# Approximate values from a learned model

Within ML-r2SCAN meta-GGA, orthorhombic AgK2NbS4(1 0 1) surface [Fddd, no. 70] (from the bulk band edges) is found to have an ionization potential of 4.7 eV.

triclinic In5O13RhSi2(1 0 1) surface [P1, no. 1] (from the bulk band edges) was studied in ML-HSE06 hybrid DFT, where its ionization potential equals 6.8 eV.

Within ML-HSE06 hybrid DFT, orthorhombic BeTe3Zn2(0 1 0) surface [Cmc21, no. 36] (from the bulk band edges) is found to have an ionization potential of 5.6 eV.

Within ML-r2SCAN meta-GGA, trigonal B6BaO12Ra2(11-20) surface [P3, no. 143] (from the bulk band edges) is found to have an ionization potential of 5.8 eV.

Within ML-HSE06 hybrid DFT, tetragonal Cd3Mn2O5(1 1 6) surface [I-4m2, no. 119] (from the bulk band edges) is found to have an ionization potential of 5.3 eV.

The (101) surface of KCN [Pmmn] (from the bulk band edges) was studied in ML-r2SCAN meta-GGA, where its ionization potential equals 6.5 eV.

Within ML-r2SCAN+U, double perovskite IrNiO6Sr2(0 1 1) surface [P21/c, no. 14] (from the bulk band edges) is found to have an ionization potential of 4.6 eV.

Within ML-r2SCAN meta-GGA, the (001) surface of Sc2GeS4 [Pnma] (from the bulk band edges) is found to have an ionization potential of 5.7 eV.